Surrogate-model predictions

We ran estimated HSE06 on a Sb-on-Ca substitution paired with a Ca vacancy in α-CaF2 and found that its association energy (positive = bound) for EF = Ev + Eg/2 is 0.92 eV. When Pt on Si's site next to interstitial vanadium (V, which isn't a vacancy) in diamond cubic Si (Fd-3m) is calculated with ML-estimated HSE06, the association energy (positive = bound) for (Pt_Si-vanadium_i)⁰ from Pt_Si⁻ + vanadium_i⁺ is 1.47 eV.